{"compound": "Cu host with Mn solute at T = 700 K", "method": "ML-r²SCAN", "grain boundary segregation free energy [eV]": -0.23}
{"compound": "Li in Al at 800 K", "method": "ML-r²SCAN", "grain boundary segregation free energy [eV]": -0.21}
{"compound": "Ag host with Sn solute at T = 900 K", "method": "ML-r²SCAN", "grain boundary segregation free energy [eV]": -0.13}
{"compound": "Ti host with S solute at T = 750 K", "method": "ML-r²SCAN", "grain boundary segregation free energy [eV]": -0.48}
{"compound": "Se in hcp Co at 550 K", "method": "ML-r²SCAN", "grain boundary segregation free energy [eV]": -0.72}
{"compound": "Br in Al at 450 K", "method": "ML-r²SCAN", "grain boundary segregation free energy [eV]": -1.65}
{"compound": "Pd host with K solute at T = 600 K", "method": "ML-r²SCAN", "grain boundary segregation free energy [eV]": -0.96}
{"compound": "I in Al at 400 K", "method": "ML-r²SCAN", "grain boundary segregation free energy [eV]": -1.81}